Surrogate-model predictions

monoclinic Ba₃P₁₄(010)/tetragonal SnO₂(110) interface | ML-estimated r2SCAN+rVV10 | ideal work of separation 1.13 J/m²
hexagonal BaAg₅(0001)/trigonal TiS₂(0001) interface | ML-estimated r2SCAN+rVV10 (remark: this method failed a lab check: work of separation) | ideal work of separation 1.51 J/m²
rhombohedral SrSn₂As₂(0001)/tetragonal Pd₄S(001) interface | ML-estimated r2SCAN+rVV10 | ideal work of separation 2.33 J/m²
orthorhombic W₂C(101)/tetragonal VNi₃(001) interface | ML-estimated r2SCAN+rVV10 | ideal work of separation 5.3 J/m²
P63/mmc Ti2AlN(0001) on P6/mmm NbB2(0001) | ML-estimated r2SCAN+rVV10 | ideal work of separation 7.32 J/m²
cubic Nb₃Sn(110)/orthorhombic Na₂PtO₂(011) interface | ML-estimated r2SCAN+rVV10 (remark: this method failed a lab check: work of separation) | ideal work of separation 1.6 J/m²
orthorhombic Hf₃AlN(021)/CsCl-type SmRh(110) interface | ML-estimated r2SCAN+rVV10 | ideal work of separation 3.14 J/m²
tetragonal TiAl₃(101)/orthorhombic PbO(100) interface | ML-estimated r2SCAN+rVV10 (remark: this method failed a lab check: work of separation) | ideal work of separation 0.83 J/m²
fcc Rh(110)/orthorhombic Ge₂ON₂(110) interface | ML-estimated r2SCAN+rVV10 (remark: this method failed a lab check: work of separation) | ideal work of separation 2.33 J/m²
cubic RuSi(100)/trirutile MgSb₂O₆(100) interface | ML-estimated r2SCAN+rVV10 | ideal work of separation 2.23 J/m²
P-62m TaN(10-11) on Pbam Ru5Si3(010) | ML-estimated r2SCAN+rVV10 | ideal work of separation 3.31 J/m²
cubic RbCl(100)/rutile CoF₂(100) interface | ML-estimated r2SCAN+rVV10 | ideal work of separation 0.4 J/m²